Machine-learning estimates, not calculations

baddeleyite (zirconia), Zn_Zr–C_i | estimated HSE06 | E_bind for Zn_Zr′′ + C_i^• → (Zn_Zr–C_i)′ (isolated defects minus complex) 1.61 eV
monoclinic hafnium oxide (P21/c), Si_O–Cu_i | surrogate HSE06 (remark: shallow levels aren't counted) | (1−/3−) CTL above the VBM 5.3 eV
SiC (P63mc), As migration by the interstitial mechanism, 4H, charge +3 | estimated r2SCAN | migration barrier 2.53 eV